Within ML-r2SCAN with HSE06 band edges, the LaC2/Ge (110) interface (remark: this method failed a lab check) is found to have an electron barrier of 0.52 eV. Zr3In on GaAs(110) was studied in ML-r2SCAN with HSE06 band edges (remark: this method failed a lab check), where its electron barrier equals 0.45 eV. Within ML-r2SCAN with HSE06 band edges, the MoNi3/InP (100) interface (remark: this method failed a lab check) is found to have an electron barrier of 0.39 eV. Within ML-r2SCAN with HSE06 band edges, the TaMoN/6H-SiC (000-1) interface (remark: this method failed a lab check) is found to have an electron barrier of 1.07 eV. the PdGe/ZnO (0001) interface was studied in ML-r2SCAN with HSE06 band edges (remark: this method failed a lab check), where its electron barrier equals 0.20 eV. Within ML-r2SCAN with HSE06 band edges, NiAl on Ge(110) (remark: this method failed a lab check) is found to have an electron barrier of 0.48 eV. Within ML-r2SCAN with HSE06 band edges, the Nb3Ir/InGaAs2 (110) interface (remark: this method failed a lab check) is found to have an electron barrier of -0.10 eV. the NbPt2/CdS (0001) interface was studied in ML-r2SCAN with HSE06 band edges (remark: this method failed a lab check), where its electron barrier equals 0.00 eV. PdCoO2 on CdTe(001) was studied in ML-r2SCAN with HSE06 band edges (remark: this method failed a lab check), where its electron barrier equals 0.62 eV. CaSi2 on GaN(10-10) was studied in ML-r2SCAN with HSE06 band edges (remark: this method failed a lab check), where its electron barrier equals 0.73 eV. the Fe3Si/InAlP2 (110) interface was studied in ML-r2SCAN with HSE06 band edges (remark: this method failed a lab check), where its electron barrier equals 0.90 eV. PdAs2 on Ge(110) was studied in ML-r2SCAN with HSE06 band edges (remark: this method failed a lab check), where its electron barrier equals 0.62 eV. the NbIr/BP (110) interface was studied in ML-r2SCAN with HSE06 band edges (remark: this method failed a lab check), where its electron barrier equals 1.31 eV. the MoAl5/InP (100) interface was studied in ML-r2SCAN with HSE06 band edges (remark: this method failed a lab check), where its electron barrier equals 0.21 eV. Within ML-r2SCAN with HSE06 band edges, the TaPt2/Ge (110) interface (remark: this method failed a lab check) is found to have an electron barrier of 0.58 eV. Within ML-r2SCAN with HSE06 band edges, Ni3Ge on BP(001) (remark: this method failed a lab check) is found to have an electron barrier of 1.33 eV.